Surrogate-model predictions

With ML-estimated HSE06, we obtain for I on the O site paired with a O vacancy [+1] in Y2O3 in Ia-3 (bixbyite) an activation energy for migration of 3.11 eV.